Estimated by a model fitted to DFT

Compound & Symmetry & Case & Method & Result \\
\hline
SiC & F-43m & La_Si bound to a nearest-neighbour Si vacancy with charge +3, 3C & ML-r2SCAN & migration enthalpy 5.79 eV \\
HfO2 & Pca21 & vacancy-mediated In diffusion, polar orthorhombic, on Hf's site, paired with a vacancy of Hf, charge -5 & estimated r2SCAN & activation energy for migration 2.36 eV \\
TiO2 & I41/amd & +2 state of Mn(i), anatase & ML-r2SCAN & diffusion barrier 0.81 eV \\
Mo & Im-3m & O migration by the vacancy mechanism, bcc, on Mo's site, paired with a vacancy of Mo & ML-r2SCAN & diffusion barrier 1.3 eV \\
ZnTe & F-43m & +3 state of interstitial Sb atoms, zinc-blende & ML-predicted r2SCAN & diffusion barrier 1.15 eV \\
InGaZnO4 & P2/m & diffusing Ar interstitials in charge state 0, ordered crystalline & ML-estimated HSE06 & migration enthalpy 1.05 eV \\
diamond & - & O on C moving with a neighbouring V_C in charge state 0 & estimated r2SCAN & activation energy for migration 6.34 eV \\
LaAlO3 & R-3c & Mn atom at an interstitial site carrying total charge +2, rhombohedral & surrogate r2SCAN & long-range migration barrier 1.64 eV \\
GaSb & F-43m & Sn migration by the vacancy mechanism, zinc-blende, on Ga's site, paired with a vacancy of Ga, charge 0 & estimated HSE06 & migration barrier 1.75 eV \\
ZnS & F-43m & Zr migration by the interstitial mechanism, zinc-blende, charge +1 & ML-r2SCAN & diffusion barrier 1.4 eV \\
Si & Fd-3m & vacancy-assisted Re on Si sites (with V_Si) in charge state +1, diamond-cubic & ML-HSE06 & migration barrier 2.24 eV \\
zinc-blende InP & - & +1 state of I_int & surrogate r2SCAN & migration energy 1.06 eV \\
Pt & Fm-3m & Ge hopping via vacancies, fcc, on Pt's site, paired with a vacancy of Pt & ML-r2SCAN & migration barrier 0.89 eV \\